These calculated values have been blurred a little, so none is exact

hexagonal gallium nitride, Cd_Ga-Ge_Ga | approximate HSE06 | binding energy (positive if they attract) (Cd_Ga(0) + Ge_Ga(+1) → Cd_Ga–Ge_Ga(+1)) 0.33 eV
beta-gallium oxide in C2/m, Cl_O-Hf_Ga | approximate HSE06 | binding energy (positive if they attract) (between neutral defects) -0.88 eV
HZO in Pc, La_Zr-Ti_Hf, ordered alloy structure | approximate HSE06 (remark: the host may rearrange around La_Zr–Ti_Hf(+1)) | binding energy (positive if they attract) (La_Zr(0) + Ti_Hf(+1) → La_Zr–Ti_Hf(+1)) 0.6 eV
h-BN in P63/mmc, Mg on B's site next to N on B's site | approximate HSE06 | binding energy (positive if they attract) (Mg_B(-1) + N_B(+1) → Mg_B–N_B(0)) 2.28 eV
diamond cubic Si in Fd-3m, In on Si's site next to a vacancy of Si | approximate HSE06 | binding energy (positive if they attract) (Fermi level at the valence band's top) 2.41 eV
IGZO in P2/m, Al_Ga-V_Zn, ordered alloy structure | approximate HSE06 (remark: the host may rearrange around Al_Ga–v_Zn(0); Al_Ga–v_Zn can rearrange into a lower defect; the host may rearrange around v_Zn(0)) | binding energy (positive if they attract) (between neutral defects) -0.18 eV
θ-alumina, Mg_Al-V_Al | approximate HSE06 (remark: Mg_Al–v_Al can rearrange into a lower defect) | binding energy (positive if they attract) (Mg_Al(-1) + v_Al(-1) → Mg_Al–v_Al(-2)) -0.51 eV
ferroelectric orthorhombic hafnium oxide, Al_Hf-V_O | approximate HSE06 | binding energy (positive if they attract) (Al_Hf(-1) + v_O(+2) → Al_Hf–v_O(+1)) 1.23 eV